Machine-learning estimates, not calculations

I4/mcm Ni2B(110) on P4/mmm FePt(101); ML-predicted r2SCAN+rVV10; separation work: 3.59 J m⁻²
ScAlN2(100) (Pmc21) [wurtzite (11-20)] covered by PdCoO2(01-15) (R-3m); ML-predicted r2SCAN+rVV10 (remark: this method failed a lab check: work of separation); separation work: 2.21 J m⁻²